Within ML-DFT-r2SCAN, Gd4W4SiO20 (I4_1/a) is found to have a K0 of 119 GPa.
Ti5Cu (Fm-3m) was studied in ML-DFT-r2SCAN, where its predicted band gap Eg equals 0.00 eV.